{"formula": "rhombohedral LaHf28Zn9Cu9Os21", "sg": "R-3m, #166", "xc": "ML-r2SCAN", "atomization energy per atom with SOC [eV atom⁻¹]": 6.04}
{"formula": "NiRh6Mo", "sg": "P4/mmm", "xc": "ML-r2SCAN", "atomization energy per atom with SOC [eV atom⁻¹]": 5.32}
{"formula": "Zr5OZn4", "sg": "P4/mmm", "xc": "ML-r2SCAN", "atomization energy per atom with SOC [eV atom⁻¹]": 4.41}
{"formula": "orthorhombic intermetallic Sr2MgBi2", "sg": "Cmc2_1, #36", "xc": "ML-r2SCAN+rVV10", "atomization energy per atom with SOC [eV atom⁻¹]": 2.90}
{"formula": "rhombohedral cesium thallium aluminum chloride CsTlAl2Cl8", "sg": "R-3, #148", "xc": "ML-r2SCAN+rVV10", "atomization energy per atom with SOC [eV atom⁻¹]": 3.59}
{"formula": "triclinic Cs12Na2Zn3Bi3Pb8", "sg": "P-1, #2", "xc": "ML-r2SCAN", "atomization energy per atom with SOC [eV atom⁻¹]": 1.72}
{"formula": "PtAu3", "sg": "P4/mmm", "xc": "ML-r2SCAN", "atomization energy per atom with SOC [eV atom⁻¹]": 3.95}
{"formula": "monoclinic LiAg2Sn2I2Cl6", "sg": "Cc, #9", "xc": "ML-r2SCAN+rVV10", "atomization energy per atom with SOC [eV atom⁻¹]": 2.83}
{"formula": "monoclinic samarium molybdate", "sg": "C2/c, #15", "xc": "ML-r2SCAN", "atomization energy per atom with SOC [eV atom⁻¹]": 6.19}
{"formula": "orthorhombic zirconium gallium silicide Zr5Ga2Si", "sg": "I222, #23", "xc": "ML-r2SCAN", "atomization energy per atom with SOC [eV atom⁻¹]": 5.43}
{"formula": "triclinic Cu2MgSnO3Te", "sg": "P1, #1", "xc": "ML-r2SCAN", "atomization energy per atom with SOC [eV atom⁻¹]": 4.13}
{"formula": "monoclinic La14ZrTe2Pt8", "sg": "Cm, #8", "xc": "ML-r2SCAN", "atomization energy per atom with SOC [eV atom⁻¹]": 5.29}
{"formula": "monoclinic Hf9Nb3VFe25Pt2", "sg": "Cm, #8", "xc": "ML-r2SCAN", "atomization energy per atom with SOC [eV atom⁻¹]": 5.31}
{"formula": "tetragonal intermetallic TiCoGa5", "sg": "P4/mbm, #127", "xc": "ML-r2SCAN", "atomization energy per atom with SOC [eV atom⁻¹]": 3.62}
{"formula": "monoclinic strontium scandium zinc arsenide Sr3Sc2ZnAs6", "sg": "C2/m, #12", "xc": "ML-r2SCAN+rVV10", "atomization energy per atom with SOC [eV atom⁻¹]": 4.00}
{"formula": "AlNi3Pt12", "sg": "P4/mmm", "xc": "ML-r2SCAN", "atomization energy per atom with SOC [eV atom⁻¹]": 5.19}
{"formula": "triclinic GeBaF6", "sg": "P-1, #2", "xc": "ML-r2SCAN", "atomization energy per atom with SOC [eV atom⁻¹]": 4.74}
{"formula": "tetragonal zinc zirconium niobium telluride Zn6ZrNbTe8", "sg": "P-4m2, #115", "xc": "ML-r2SCAN+rVV10", "atomization energy per atom with SOC [eV atom⁻¹]": 3.00}
{"formula": "trigonal palladium gallium selenide Pd2GaSe3", "sg": "P-3m1, #164", "xc": "ML-r2SCAN+rVV10", "atomization energy per atom with SOC [eV atom⁻¹]": 3.68}
{"formula": "orthorhombic LiScC2N4", "sg": "Cmcm, #63", "xc": "ML-r2SCAN", "atomization energy per atom with SOC [eV atom⁻¹]": 5.70}
{"formula": "orthorhombic V3NSb", "sg": "Cmcm, #63", "xc": "ML-r2SCAN", "atomization energy per atom with SOC [eV atom⁻¹]": 4.84}
{"formula": "RbHgAuSnTe4", "sg": "C2", "xc": "ML-r2SCAN", "atomization energy per atom with SOC [eV atom⁻¹]": 2.43}
{"formula": "tetragonal Rb2TiIBr5", "sg": "I4mm, #107", "xc": "ML-r2SCAN+rVV10", "atomization energy per atom with SOC [eV atom⁻¹]": 3.24}
{"formula": "rhombohedral intermetallic Mo2Co3Ir3", "sg": "R3m, #160", "xc": "ML-r2SCAN", "atomization energy per atom with SOC [eV atom⁻¹]": 5.65}
{"formula": "rhombohedral copper tin antimonide CuSn2Sb3", "sg": "R3m, #160", "xc": "ML-r2SCAN+rVV10", "atomization energy per atom with SOC [eV atom⁻¹]": 3.03}
{"formula": "Nb2PtIn", "sg": "P42/m", "xc": "ML-r2SCAN", "atomization energy per atom with SOC [eV atom⁻¹]": 5.43}
{"formula": "orthorhombic aluminum silicide AlSi", "sg": "Cmcm, #63", "xc": "ML-r2SCAN", "atomization energy per atom with SOC [eV atom⁻¹]": 3.96}
{"formula": "MoSn2Ir2", "sg": "C2/m", "xc": "ML-r2SCAN", "atomization energy per atom with SOC [eV atom⁻¹]": 5.06}
{"formula": "orthorhombic yttrium palladium germanide Y2PdGe3", "sg": "Pmm2, #25", "xc": "ML-r2SCAN", "atomization energy per atom with SOC [eV atom⁻¹]": 4.79}
{"formula": "CdAg8Bi3", "sg": "P3m1", "xc": "ML-r2SCAN", "atomization energy per atom with SOC [eV atom⁻¹]": 2.39}
{"formula": "Zr2CoN", "sg": "Cmcm", "xc": "ML-r2SCAN", "atomization energy per atom with SOC [eV atom⁻¹]": 6.25}
{"formula": "orthorhombic intermetallic Nb3Fe2W3", "sg": "Immm, #71", "xc": "ML-r2SCAN", "atomization energy per atom with SOC [eV atom⁻¹]": 6.38}